Q: What does ML-r²SCAN+rVV10 with HSE06 band edges give for a selenium monovacancy in orthorhombic KCuSc2Se4 [Cmcm] (remark: further charges may be stable)?
A: The (0/1−) CTL above the VBM is 1.38 eV.